Machine-learning estimates, not calculations

Formula  Method  Remark  Ideal work of separation [J/m2]
hexagonal Nb2AlC(0001) with a hexagonal Ru(10-10) overlayer  surrogate r2SCAN+rVV10  -  6.18
tetragonal NbAs(001) with a tetragonal FePt(100) overlayer  surrogate r2SCAN+rVV10  -  4.48
4H SiC(10-10) on Fm-3m NaI(100)  surrogate r2SCAN+rVV10  -  0.46
Cu(001) on BaO-ended BaSnO3(001) (cubic perovskite structure)  surrogate r2SCAN+rVV10  this method failed a lab check: a work of adhesion's change between two substrates  0.77